Values estimated by a neural network for known or invented materials (not simulated directly).

| formula | symmetry | method | result |
|---|---|---|---|
| SrCoH24N16O32 | P-1 | ML-r2SCAN+rVV10 | C12 16 GPa |
| Hf4Ba5 | I4/m | ML-r²SCAN | daylight transmittance of a 10 nm film 32 % |
| Sb2P4Pt3Au3 | P2/m | ML-r²SCAN | smallest eigenvalue of the unscreened plasma frequency tensor 3.2 eV |
| YPt2 | P63/mmc | ML-r2SCAN+rVV10 | daylight transmittance of a 10 nm film 17 % |